Estimates, from a fitted model

# ML-estimated formation enthalpy [eV/atom]; ML-estimated volume per atom [Å³/atom]; ML-estimated melting point [K]; ML-estimated Young's modulus [GPa]; ML-estimated indentation hardness [GPa]
FeZrH$_3$Se$_5$ is -0.64, 19.33, 910, 37, 1.85
Sr3InTe9As6P3 is -0.55, 29.8, 930, 36, 1.71
orthorhombic Rb$_4$Te$_5$O$_{17}$ (Pbcn) is -1.41, 15.60, 1200, 100, 4.33
MgH$_8$Se$_4$I$_2$ is -0.34, 20.6, 460, 13, 0.78
Ru$_2$Cr$_2$S$_7$ is -0.70, 16.32, 1500, 140, 6.3
cadmium nitride is 0.25, 15.48, 1200, 110, 3.73
SrH$_2$O$_2$ is -2.01, 11.96, 1000, 48, 2.54
HgV$_6$O$_{16}$ is -2.18, 12.84, 990, 90, 4.95
Cd$_2$Te$_3$O$_8$ is -1.25, 15.66, 1100, 52, 2.71
HAs$_3$ is 0.10, 21.1, 530, 33, 2.57
Ag$_4$Ti is 0.00, 16.86, 1200, 110, 1.69
YBrO is -3.31, 20.2, 1700, 66, 2.92
Eu$_3$CsF$_{10}$ is -3.94, 15.79, 1200, 66, 3.27
Mo$_{0.92}$Pt$_{1.08}$ is -0.31, 15.05, 2100, 380, 6.3
Ni7C3 is 0.07, 9.45, 1300, 190, 7.5
cubic HoH$_{0.79}$O$_{1.21}$ (Fm-3m) is -2.80, 11.73, 2200, 170, 6.4